Surrogate-model predictions for possibly hypothetical materials (not simulated directly):

## YNi2Bi2 (Cmcm)
ML-r²SCAN+rVV10 results
ε″ (interband, 0.5 eV): 68

## tetragonal MgS4Sn6 (No. 121)
ML-DFT-r2SCAN results
ε″ (interband, 0.5 eV): 26

## tetragonal Cd4Zr3Sb (No. 140)
ML-DFT-r2SCAN results
ε″ (interband, 0.5 eV): 51

## ZrMo2 (I4/mmm)
ML-DFT-r2SCAN results
ε″ (interband, 0.5 eV): 48

## tetragonal Pd5SnTe (No. 123)
ML-DFT-r2SCAN results
ε″ (interband, 0.5 eV): 60

## monoclinic SnPd4Y3 (No. 6)
ML-DFT-r2SCAN results
ε″ (interband, 0.5 eV): 69

## Ti3Si4Mo2W (Cmmm)
ML-DFT-r2SCAN results
ε″ (interband, 0.5 eV): 76

## tetragonal Os2NiCuZr5Ba2N (No. 123)
ML-DFT-r2SCAN results
ε″ (interband, 0.5 eV): 43

## monoclinic Nb3Ti8Ta2C13 (No. 12)
ML-DFT-r2SCAN results
ε″ (interband, 0.5 eV): 25

## tetragonal RuSn2Te (No. 123)
ML-DFT-r2SCAN results
ε″ (interband, 0.5 eV): 18

## tetragonal Ir5FeMn4 (No. 123)
ML-DFT-r2SCAN results
ε″ (interband, 0.5 eV): 62

## tetragonal Zr12Mg8Ba9N18O (No. 123)
ML-DFT-r2SCAN results
ε″ (interband, 0.5 eV): 26

## AuSn2GeAs4 (I-42m)
ML-r²SCAN+rVV10 results
ε″ (interband, 0.5 eV): 10

## orthorhombic Zn5PtCa6 (No. 65)
ML-DFT-r2SCAN results
ε″ (interband, 0.5 eV): 80

## tetragonal GaCr2Mo (No. 131)
ML-DFT-r2SCAN results
ε″ (interband, 0.5 eV): 65

## cubic AlNiLa4 (No. 216)
ML-DFT-r2SCAN results
ε″ (interband, 0.5 eV): 105

## tetragonal Ga3Pt4Ca2Si (No. 115)
ML-DFT-r2SCAN results
ε″ (interband, 0.5 eV): 83

## hexagonal manganese mononitride (No. 187)
ML-DFT-r2SCAN results
ε″ (interband, 0.5 eV): 43

## trigonal In2Al2LaBa (No. 164)
ML-DFT-r2SCAN results
ε″ (interband, 0.5 eV): 22

## tetragonal Nb8C (No. 139)
ML-DFT-r2SCAN results
ε″ (interband, 0.5 eV): 111

## IrAuZn2 (Cmmm)
ML-DFT-r2SCAN results
ε″ (interband, 0.5 eV): 29

## monoclinic CuRh4Ti2 (No. 12)
ML-DFT-r2SCAN results
ε″ (interband, 0.5 eV): 72

## YAg6Al2 (P4/mmm)
ML-DFT-r2SCAN results
ε″ (interband, 0.5 eV): 101

## monoclinic Pt2SrGe2 (No. 15)
ML-DFT-r2SCAN results
ε″ (interband, 0.5 eV): 46